ML estimates for real and hypothetical materials

Formula & Space group & Case & Theory & Remark & Result \\
\hline
Sc7Ni2S2 (001) surface & Imm2, #44 & - & ML-DFT-r2SCAN & - & workfunction 2.96 eV \\
RuNb2Se4 & P1, #1 & - & ML-DFT-r2SCAN & - & formation energy from the elements -0.83 eV/atom \\
In-Sn-Si-O glass (cation ratio In:Sn:Si = 39:33:28) & - & - & ML-r2SCAN+rVV10 & a learned potential made the glass & energy of formation ΔE_f -2.10 eV/atom \\
KTiClO6 (0001) surface & P312, #149 & - & ML-DFT-r2SCAN & - & IP 5.34 eV \\
tetragonal BaTe2(112) on top of monoclinic TiS3(001) & - & - & ML-r2SCAN+rVV10 with HSE06 band edges & - & valence band discontinuity ΔE_v (positive if higher in BaTe2) 0.94 eV \\
Rb2Pb2Se2S & C2/m, #12 & - & ML-r2SCAN+rVV10 & - & predicted energy gap 1.21 eV \\
LaPt5/GaP(001) interface & - & - & ML-DFT-r2SCAN & - & interfacial energy 0.36 J/m² \\
silver-tin-tellurium glass (16 at.% Ag, 14 at.% Sn and 70 at.% Te) & - & - & ML-r2SCAN+rVV10 & a learned potential made the glass & gravimetric density 6.41 g cm⁻³ \\
As2Te3 & C2/m & V on As's site & ML-DFT-HSE06 & further charges may be stable & (0/-) charge transition level above the VBM 0.40 eV \\
KRb2Mn3O9 & P-1, #2 & - & ML-DFT-r2SCAN & - & ε_s 8.0 \\
RhTe/ZnO(10-10) interface & - & - & ML-r2SCAN with HSE06 band edges & this method failed a lab check & φ_Bn 0.47 eV \\
CuGa2/O-terminated diamond(001) interface & - & - & ML-r2SCAN with HSE06 band edges & this method failed a lab check & φ_Bn 3.61 eV \\
interface of ZnCdSe (62.5% Zn) with In0.5625Al0.125Ga0.3125As grown on Zn0.125Cd0.875Se(001) & - & - & ML-HSE06 + spin-orbit coupling & this method failed a lab check & conduction band discontinuity ΔE_c (positive if higher in In0.5625Al0.125Ga0.3125As) -0.30 eV \\
MgV3Te4 & P-1, #2 & neutral vacant tellurium site, Te-rich & ML-DFT-r2SCAN & - & ΔE_f 3.26 eV \\
aluminum-silicon-oxygen-hydrogen glass (12 at.% Al, 31 at.% Si, 50 at.% O and 7 at.% H, ρ = 2.996 g/cm³) & - & - & ML-r2SCAN+rVV10 & a learned potential made the glass & energy of formation ΔE_f -1.97 eV/atom \\
CaHf2O3 & P-3m1 & - & ML-DFT-PBEsol & - & shear modulus 112 GPa \\